ML estimates for known or invented materials.

Compound, Space group, Theory, Fröhlich α (electrons)
LaCdAsSe, P3m1, ML-r2SCAN+rVV10 and r2SCAN, 0.8
Ba7CuNb16O48, P1, ML-r2SCAN meta-GGA, 7
CuInZrO₄, Imma, ML-r2SCAN meta-GGA, 1.5
Sr₄Ti₅Si₄O₂₂, C2/m, ML-r2SCAN meta-GGA, 3.5
Fe₃GaRhO₆, R3m, ML-r2SCAN meta-GGA, 0.9
Ca₂Mg₃Sc₂Ge₂O₁₂, P4̄2₁m, ML-r2SCAN meta-GGA, 2.4
Ga3(PO4)2, I-43d, ML-r2SCAN meta-GGA, 7
Mg3GeO5, P4/ncc, ML-r2SCAN meta-GGA, 1.9
Ba₃ZrGe₂As₄O₁₉, P1, ML-r2SCAN meta-GGA, 3.1
MgGa2TeS6, C2/c, ML-r2SCAN meta-GGA, 1.4
dicalcium magnesium disilicate, P2₁/c, ML-r2SCAN meta-GGA, 3.0
Cs₂Cu₂In₂Te₅, I4̄, ML-r2SCAN+rVV10 and r2SCAN, 0.6
BaSrPtO₃, C2/m, ML-r2SCAN meta-GGA, 2.0
MgSe₃, P4̄2₁m, ML-r2SCAN+rVV10 and r2SCAN, 0.9
La₃Tm₄Sb₃S₁₅, Pna2₁, ML-r2SCAN+rVV10 and r2SCAN, 1.4
Hf2As2W2O15, P-1, ML-r2SCAN+rVV10 and r2SCAN, 4